The ML-estimated c-axis lattice constant of K₁.₇Na₀.₃Cr₂AsHO₁₀ [P3₁] is of order 15.63 ångströms.

The ML-estimated unit-cell parameter c of Ba₀.₆₇Eu₀.₃₃ZrO₃ (I4/mcm) takes the value 11.03 Å.

props['LaLu₂Te₄Cl [P4/mmm]']['ML-estimated lattice constant c'] = '7.34 Angstrom'